Surrogate-model predictions for known or invented materials (not first-principles results):

Within ML-r2SCAN, Pd₂Au₉Sb (#123) is found to have a states at Fermi level of 0.338 per eV per atom. Within ML-r2SCAN, Ce₂RhSi₃ (#191) is found to have a states at Fermi level of 0.89 per eV per atom. Within ML-r2SCAN, Pd2Al (I41/amd) is found to have a states at Fermi level of 0.284 per eV per atom. Within ML-r2SCAN, MnGa₂Ni₂ (#65) is found to have a states at Fermi level of 0.396 per eV per atom. Within ML-r²SCAN+rVV10, LiGaHg3Bi7 (I4/mmm) is found to have a states at Fermi level of 0.427 per eV per atom. SrScMn2O6 (Pmn21) was studied in ML-r²SCAN+U, where its states at Fermi level equals 0.130 per eV per atom. MgZnSn (P-6m2) was studied in ML-r²SCAN+rVV10, where its states at Fermi level equals 0.266 per eV per atom. Within ML-r2SCAN, ScZr2Bi (I-4) is found to have a states at Fermi level of 0.84 per eV per atom. FeNiPdGa (#216) was studied in ML-r2SCAN, where its states at Fermi level equals 0.74 per eV per atom. V₂Ir₅Al (#123) was studied in ML-r2SCAN, where its states at Fermi level equals 0.547 per eV per atom. Within ML-r2SCAN, Hf₂Zr₂Pt₅ (#51) is found to have a states at Fermi level of 0.540 per eV per atom. Within ML-r2SCAN, La₁₅Mn₄Si₆GeTe₃ (#1) is found to have a states at Fermi level of 0.488 per eV per atom. Within ML-optB86b-vdW, Y₂BeTe₂As (#129) is found to have a states at Fermi level of 0.289 per eV per atom. Mo₉Ge (#12) was studied in ML-r2SCAN, where its states at Fermi level equals 0.550 per eV per atom. EuErTe₂ (#166) was studied in ML-r²SCAN+rVV10, where its states at Fermi level equals 0.393 per eV per atom. CdSn2As2 (R-3m) was studied in ML-r2SCAN, where its states at Fermi level equals 0.275 per eV per atom.